Learned estimates of DFT results for known or invented materials (not calculations):

- triclinic Fe2SiO7C (P-1): ML-r2SCAN meta-GGA electronic part of the relative permittivity (ε_el) 4.3